# Predictions of a model fitted to DFT for possibly hypothetical materials

When amorphous Sr52Pd26Al22 oxide is calculated with ML-DFT (r2SCAN) (remark: a learned potential made the glass), the predicted gap with tail states is 2.7 eV.
When amorphous Ge17As4Te79 (at.%) is calculated with ML-hybrid DFT (HSE06) (remark: a learned potential made the glass), the predicted gap without tail states is 1.3 eV.
We ran ML-DFT (r2SCAN) on amorphous Mg39Si39Ta22 oxynitride with 20% N (remark: a learned potential made the glass) and found that its predicted gap with tail states is 3.1 eV.
When amorphous Si0.78Sr0.22O1.57N0.14 is calculated with ML-hybrid DFT (HSE06) (remark: a learned potential made the glass), the predicted gap with tail states is 4.8 eV.
When amorphous Ge16Si10Te74 (at.%) is calculated with ML-r2SCAN+D3 (remark: a learned potential made the glass), the predicted gap without tail states is 1.0 eV.
When amorphous (SiO2)0.734(Ta2O5)0.19(Y2O3)0.076 is calculated with ML-DFT (r2SCAN) (remark: a learned potential made the glass), the predicted gap with tail states is 4.0 eV.
When amorphous Ga2O3–SrO (65.3 mol% Ga2O3, 34.7 mol% SrO) is calculated with ML-hybrid DFT (HSE06) (remark: a learned potential made the glass), the predicted gap with tail states is 4.2 eV.
We ran ML-r2SCAN+D3 on amorphous Ga14Sb22Se64 (at.%) (remark: a learned potential made the glass) and found that its predicted gap without tail states is 1.4 eV.
We ran ML-hybrid DFT (HSE06) on amorphous Ge16Sb21Se63 (at.%) (remark: a learned potential made the glass) and found that its predicted gap without tail states is 2.2 eV.
When amorphous Si0.79Mg0.21O0.9N0.6 is calculated with ML-DFT (r2SCAN) (remark: a learned potential made the glass), the predicted gap with tail states is 3.4 eV.
When amorphous (SrO)0.594(Al2O3)0.29(SiO2)0.116 is calculated with ML-DFT (r2SCAN) (remark: a learned potential made the glass), the predicted gap with tail states is 3.8 eV.
When amorphous (La2O3)0.68(Ta2O5)0.32 is calculated with ML-DFT (r2SCAN) (remark: a learned potential made the glass), the predicted gap with tail states is 4.0 eV.
When amorphous Si0.58Al0.42O0.95N0.56 is calculated with ML-DFT (r2SCAN) (remark: a learned potential made the glass), the predicted gap with tail states is 3.5 eV.
We ran ML-DFT (r2SCAN) on amorphous Si70Y18La12 oxide (remark: a learned potential made the glass) and found that its predicted gap with tail states is 4.6 eV.
We ran ML-r2SCAN+D3 on amorphous Te30Ga10Se60 (remark: a learned potential made the glass) and found that its predicted gap without tail states is 1.1 eV.
When amorphous (MgO)0.78(Al2O3)0.183(Sc2O3)0.037 is calculated with ML-hybrid DFT (HSE06) (remark: a learned potential made the glass), the predicted gap with tail states is 4.6 eV.
We ran ML-DFT (r2SCAN) on amorphous Mg55Si45 oxynitride with 38% N (remark: a learned potential made the glass) and found that its predicted gap with tail states is 3.1 eV.
When amorphous Al11As9Se80 (at.%) is calculated with ML-hybrid DFT (HSE06) (remark: a learned potential made the glass), the predicted gap without tail states is 2.1 eV.
We ran ML-hybrid DFT (HSE06) on amorphous (Ta2O5)0.438(SiO2)0.438(Al2O3)0.125 (remark: a learned potential made the glass) and found that its predicted gap with tail states is 4.8 eV.
When amorphous Te0.76Ti0.24ON0.67 is calculated with ML-hybrid DFT (HSE06) (remark: a learned potential made the glass), the predicted gap with tail states is 2.5 eV.
We ran ML-r2SCAN+D3 on amorphous As40Te27Se33 (at.%) (remark: a learned potential made the glass) and found that its predicted gap without tail states is 1.3 eV.
When amorphous (Al2O3)0.52(SiO2)0.4(La2O3)0.08 is calculated with ML-DFT (r2SCAN) (remark: a learned potential made the glass), the predicted gap with tail states is 4.2 eV.
We ran ML-hybrid DFT (HSE06) on amorphous Si83Y8Ti5Al4 oxide (remark: a learned potential made the glass) and found that its predicted gap with tail states is 5.1 eV.
We ran ML-DFT (r2SCAN) on amorphous (La2O3)0.439(SiO2)0.518(SrO)0.043 (remark: a learned potential made the glass) and found that its predicted gap with tail states is 4.4 eV.